Estimates for ideal, clean interfaces

Fm3̄m Co₂FeAl (100) covered by P6₃/mmc Ti₃SiC₂ (0001) by ML-predicted r2SCAN+rVV10 → work of separation 5.34 J m⁻²
F4̄3m HoNiSb (110) covered by P6₃/mmc Co (101̄0) by ML-predicted r2SCAN+rVV10 (remark: this method failed a lab check: work of separation) → work of separation 2.7 J m⁻²
P2₁/c NdCuS₂ (001) covered by R3̄m KLaS₂ (0001) by ML-predicted r2SCAN+rVV10 → work of separation 0.38 J m⁻²
I4̄2d AgGaTe₂ (101) covered by Fm3̄m PrH₂ (110) by ML-predicted r2SCAN+rVV10 (remark: this method failed a lab check: work of separation) → work of separation 1.3 J m⁻²
Fm-3m HfB12(111) on Fm-3m Ni(111) by ML-predicted r2SCAN+rVV10 → work of separation 5.4 J m⁻²
Au(001) on TiO2(101) (rutile structure) by ML-predicted r2SCAN+rVV10 (remark: this method failed a lab check: a work of adhesion's change between two substrates) → work of separation 0.68 J m⁻²
Fm3̄m Ir (110) covered by P6/mmm ScB₂ (112̄0) by ML-predicted r2SCAN+rVV10 → work of separation 4.84 J m⁻²
Fm3̄m SrSe (100) covered by Cmcm FeAl₆ (100) by ML-predicted r2SCAN+rVV10 (remark: this method failed a lab check: work of separation) → work of separation 0.61 J m⁻²
F4̄3m GaAs (110) covered by P6₃/mmc Ta₄AlC₃ (0001) by ML-predicted r2SCAN+rVV10 (remark: this method failed a lab check: work of separation) → work of separation 2.81 J m⁻²
P6₃/mmc Zr (0001) covered by I4/mmm TiAl₃ (101) by ML-predicted r2SCAN+rVV10 → work of separation 3.33 J m⁻²
P6/mmm YB₂ (101̄1) covered by R3̄c Ni₃C (112̄3) by ML-predicted r2SCAN+rVV10 → work of separation 3.65 J m⁻²
Pm3̄n Nb₃Pt (110) covered by P6̄m2 NbN (101̄0) by ML-predicted r2SCAN+rVV10 → work of separation 4.21 J m⁻²
R3̄c LaAlO₃ (112̄0) covered by Fd3̄m PrPt₂ (110) by ML-predicted r2SCAN+rVV10 (remark: this method failed a lab check: work of separation) → work of separation 2.05 J m⁻²
P-3m1 SrMg2Sb2(0001) on P-3m1 HfS2(0001) by ML-predicted r2SCAN+rVV10 → work of separation 0.44 J m⁻²
K (110)/K-terminated KMgF₃ (001) stack by ML-predicted r2SCAN+rVV10 (remark: this method failed a lab check: a work of adhesion's change between two substrates) → work of separation 0.18 J m⁻²
Pm3̄m HoHg (100) covered by Pnma IrGe (011) by ML-predicted r2SCAN+rVV10 → work of separation 3.56 J m⁻²
Cmcm DyCl₃ (001) covered by F4̄3m CdS (100) by ML-predicted r2SCAN+rVV10 → work of separation 0.25 J m⁻²
Cu (001)/V-terminated SrVO₃ (001) stack by ML-predicted r2SCAN+rVV10 (remark: this method has passed no lab check, and failed one on pairs that react) → work of separation 1.39 J m⁻²
P6₃/mmc Ho (101̄0) covered by Cmcm TaB (111) by ML-predicted r2SCAN+rVV10 → work of separation 3.58 J m⁻²
P4/nmm LaOF (100) covered by Pm3̄m LaPd₃ (110) by ML-predicted r2SCAN+rVV10 (remark: this method failed a lab check: work of separation) → work of separation 1.7 J m⁻²
P6₃/m Nb₃S₄ (101̄0) covered by Fddd TiGe₂ (010) by ML-predicted r2SCAN+rVV10 → work of separation 1.52 J m⁻²
P4/n SrBr₂ (110) covered by R3̄m Bi₂Se₃ (0001) by ML-predicted r2SCAN+rVV10 → work of separation 0.2 J m⁻²
P-3m1 Ti2O(10-10) on P6/mmm YCu5(10-10) by ML-predicted r2SCAN+rVV10 → work of separation 3.87 J m⁻²
Fm3̄m Rh (110) covered by P4/mmm MnIr (112) by ML-predicted r2SCAN+rVV10 → work of separation 5.68 J m⁻²
P4₂/mnm ZnF₂ (100) covered by R3̄m NaLuS₂ (101̄4) by ML-predicted r2SCAN+rVV10 → work of separation 0.77 J m⁻²
Cmc2₁ BaZnF₄ (110) covered by I4/m Zr₅Te₄ (110) by ML-predicted r2SCAN+rVV10 (remark: this method failed a lab check: work of separation) → work of separation 0.84 J m⁻²
Pm3̄n Nb₃Te (110) covered by Pm3̄m HoTl (110) by ML-predicted r2SCAN+rVV10 → work of separation 3.18 J m⁻²
CuPd (110)/KMgF₃ (110) stack by ML-predicted r2SCAN+rVV10 (remark: this method failed a lab check: a work of adhesion's change between two substrates) → work of separation 0.53 J m⁻²
Pm-3m PrCd(100) on I4/mmm Gd2BiO2(001) by ML-predicted r2SCAN+rVV10 → work of separation 2.94 J m⁻²
R3̄c Ni₃C (101̄4) covered by P6₃/mmc Ti₂GaN (101̄1) by ML-predicted r2SCAN+rVV10 → work of separation 3.84 J m⁻²
Pm-3m LaPb3(100) on Fm-3m YSb(100) by ML-predicted r2SCAN+rVV10 → work of separation 0.98 J m⁻²
R3̄m YOF (0001) covered by Cmcm CaPtO₃ (001) by ML-predicted r2SCAN+rVV10 → work of separation 0.66 J m⁻²